Estimates for ideal, clean interfaces

Crystal, Functional, Remark, W_sep [J/m^2]
Ru(10-11)/fcc Co(111), surrogate r²SCAN+rVV10, -, 5.04
Mo3Ge(110)/Ni3Se2(10-11), surrogate r²SCAN+rVV10, -, 3.05
CuSe2(101)/BaPd(010), surrogate r²SCAN+rVV10, -, 2.61
Th(111)/LaB6(111), surrogate r²SCAN+rVV10, -, 2.43
Ti3InN(111)/LaNi2(111), surrogate r²SCAN+rVV10, -, 2.53
CrB(111)/monoclinic BiVO4(11-1), surrogate r²SCAN+rVV10, this method failed a lab check: work of separation, 0.97
CaAg(010)/HfGeO4(001), surrogate r²SCAN+rVV10, this method failed a lab check: work of separation, 1.9
Fm-3m HfC(100) on P4/nmm SmSF(001), surrogate r²SCAN+rVV10, this method failed a lab check: work of separation, 0.93